Property summary for Ca₃Pb₂O₇: ML-estimated Poisson's ratio, 0.28.